Estimates for ideal, clean interfaces

## Pm-3m CuAu3(110) on Fm-3m Cu(110)
ML-r2SCAN+rVV10 results
ideal work of separation: 3.1 J/m^2

## TiSi2(010) [Fddd]/Ni(100)
ML-r2SCAN+rVV10 results
ideal work of separation: 4.3 J/m^2

## Sc5Si3(10-10)/InGaAs2(100) [zincblende (110)]
ML-r2SCAN+rVV10 results
remark: this method failed a lab check: work of separation
ideal work of separation: 2.2 J/m^2

## bcc W(100)/LiC(011)
ML-r2SCAN+rVV10 results
remark: this method failed a lab check: work of separation
ideal work of separation: 2.7 J/m^2

## Fm-3m NiSi2(111) on I41/amd BaCu2O2(100)
ML-r2SCAN+rVV10 results
remark: this method failed a lab check: work of separation
ideal work of separation: 1.2 J/m^2

## PtS(101)/BiI3(01-12)
ML-r2SCAN+rVV10 results
ideal work of separation: 0.6 J/m^2

## Pm-3m CuAu3(100) on Fm-3m TaN(100)
ML-r2SCAN+rVV10 results
ideal work of separation: 2.2 J/m^2

## Nb3Au(110)/Ag(111)
ML-r2SCAN+rVV10 results
ideal work of separation: 3 J/m^2

## LaPO4(001) with an Ir(001) overlayer
ML-r2SCAN+rVV10 results
remark: this method failed a lab check: a work of adhesion's change between two substrates
ideal work of separation: 0.9 J/m^2

## SiTe2(0001)/BaSe3(100)
ML-r2SCAN+rVV10 results
remark: this method failed a lab check: work of separation
ideal work of separation: 0.2 J/m^2

## Cu3Au(111) on Nb2O5(100) (B-type pentoxide structure)
ML-r2SCAN+rVV10 results
remark: this method failed a lab check: a work of adhesion's change between two substrates
ideal work of separation: 1.2 J/m^2

## TiN(100)/NbAs2(20-1)
ML-r2SCAN+rVV10 results
ideal work of separation: 1.3 J/m^2

## BeAl2O4(100) with a TiN(001) overlayer
ML-r2SCAN+rVV10 results
remark: this method failed a lab check: a work of adhesion's change between two substrates
ideal work of separation: 1.1 J/m^2

## PdTe2(0001)/TaGe2(10-11)
ML-r2SCAN+rVV10 results
ideal work of separation: 1.4 J/m^2

## SrSn(001)/NbB2(10-11)
ML-r2SCAN+rVV10 results
ideal work of separation: 1.4 J/m^2

## monoclinic MoO2(010)/PdTe2(0001)
ML-r2SCAN+rVV10 results
ideal work of separation: 0.4 J/m^2

## HfGe2(001)/GaP(110)
ML-r2SCAN+rVV10 results
remark: this method failed a lab check: work of separation
ideal work of separation: 1.1 J/m^2

## R-3m CdCl2(0001) on F-43m GaP(110)
ML-r2SCAN+rVV10 results
ideal work of separation: 0.2 J/m^2

## I-42d CaGeN2(100) on P2/c ZnWO4(110)
ML-r2SCAN+rVV10 results
ideal work of separation: 3 J/m^2

## P4/mmm Ba2Nb5O9(001) on P-4m2 AlInP2(100) [zincblende (110)]
ML-r2SCAN+rVV10 results
remark: this method failed a lab check: work of separation
ideal work of separation: 0.9 J/m^2

## P63/mmc Ta4AlC3(0001) on Immm Li2PdO2(001)
ML-r2SCAN+rVV10 results
remark: this method failed a lab check: work of separation
ideal work of separation: 2.7 J/m^2

## Ni3Se2(10-11)/FeB(210)
ML-r2SCAN+rVV10 results
ideal work of separation: 1.9 J/m^2

## LiPd(10-10)/RuAs2(010)
ML-r2SCAN+rVV10 results
remark: this method failed a lab check: work of separation
ideal work of separation: 2.5 J/m^2

## Pnma SrNbO3(010) on Pnma LaAsTe(001)
ML-r2SCAN+rVV10 results
remark: this method failed a lab check: work of separation
ideal work of separation: 1.5 J/m^2

## BeO(11−20) with a Pd(111) overlayer
ML-r2SCAN+rVV10 results
remark: this method failed a lab check: a work of adhesion's change between two substrates
ideal work of separation: 1 J/m^2

## NiSi(011)/ZrH2(101)
ML-r2SCAN+rVV10 results
ideal work of separation: 2.4 J/m^2

## Bi(0001) on Y-ended YB2(0001) (aluminium diboride structure)
ML-r2SCAN+rVV10 results
remark: this method has passed no lab check, and failed one on pairs that react
ideal work of separation: 1.2 J/m^2

## P63/mmc Zr(0001) on P-3m1 HfS2(0001)
ML-r2SCAN+rVV10 results
remark: this method failed a lab check: work of separation
ideal work of separation: 2 J/m^2

## PtIn2(111)/Zr2Ni(110)
ML-r2SCAN+rVV10 results
ideal work of separation: 2.8 J/m^2

## Pm-3m LaMg(110) on P4/mbm V3B2(100)
ML-r2SCAN+rVV10 results
ideal work of separation: 3.2 J/m^2

## hexagonal Co(0001)/CoSi(110)
ML-r2SCAN+rVV10 results
ideal work of separation: 3.7 J/m^2

## PdCoO2(0001)/ZrSi2(001)
ML-r2SCAN+rVV10 results
ideal work of separation: 5.1 J/m^2